Crystal & Theory & Remark & Result \\
\hline
In0.125Ga0.875As0.1875Sb0.8125/InAs on InAs(001) & ML-HSE06 + spin-orbit coupling & this method failed a lab check & hole barrier from In$_{0.125}$Ga$_{0.875}$As$_{0.1875}$Sb$_{0.8125}$ into InAs 0.5 eV \\
Al0.5Ga0.5As/AlAs0.75Sb0.25 on In0.625Ga0.375P(001) & ML-HSE06 + spin-orbit coupling & this method failed a lab check & hole barrier from Al$_{0.5}$Ga$_{0.5}$As into AlAs$_{0.75}$Sb$_{0.25}$ -0.1 eV \\
MgTe$_{0.25}$S$_{0.75}$/Ge heterojunction, pseudomorphic on GaAs(001) & ML-HSE06 + spin-orbit coupling & this method failed a lab check & hole barrier from MgS$_{0.75}$Te$_{0.25}$ into Ge -1.7 eV \\
AlP$_{0.125}$As$_{0.875}$/Zn$_{0.8125}$Mg$_{0.1875}$S$_{0.875}$Te$_{0.125}$ heterojunction, pseudomorphic on AlAs$_{0.4375}$Sb$_{0.5625}$(001) & ML-HSE06 + spin-orbit coupling & this method failed a lab check & hole barrier from AlAs$_{0.875}$P$_{0.125}$ into Zn$_{0.8125}$Mg$_{0.1875}$S$_{0.875}$Te$_{0.125}$ 0.5 eV \\